All results below come from a machine-learned surrogate that estimates what the named method would give; none is a calculation or measurement. Some random noise has been added.

The ML-predicted HSE06 hybrid DFT value of the E_bind (energy released on pairing) for neutral pair from neutral constituents for Ge-site N complexed with Si-site Nb (NGe–NbSi) in zincblende SiGe (an ordered alloy) is 2.8 eV.
Here the segregation energy (energy change on moving the dopant from inside the semiconductor to its most stable interface site) for an extra Pt atom between lattice sites at the Si(001) face beneath a layer of LaGe (relaxed from COD 7222537) (remark: an idealized interface) is given by ML-predicted r2SCAN meta-GGA as -2.8 eV.
The short answer is that the ML-predicted r2SCAN meta-GGA bulk-to-interface segregation energy for Cd (hcp) on Si(111) with substitutional Ge on the Si site at the interface (remark: an idealized interface) is -0.2 eV.
If you need the binding energy (neutral defects, positive means attraction) for Bi on B's site next to Ge on B's site in BN (F-43m), ML-predicted HSE06 hybrid DFT gives 0.1 eV.
Checked the ML-predicted HSE06 hybrid DFT pairing energy (> 0 is attractive) for neutral defects for interstitial nickel adjacent to interstitial sulfur in baddeleyite (ZrO2) and got about 2.4 eV.
Checked the ML-predicted HSE06 hybrid DFT complex binding energy (> 0 is attractive) for neutral pair from neutral constituents for the Ag_i-B_i associate in zinc-blende Si0.5Ge0.5 (an ordered alloy) and got 1.1 eV.
ML-predicted HSE06 hybrid DFT predicts the binding energy of the complex (positive means attraction) for neutral defects for a Ba–Pd defect pair (BaHf–PdHf) in ordered Hf₀.₅Zr₀.₅O₂ (Pc, ordered alloy) to be 1.1 eV.
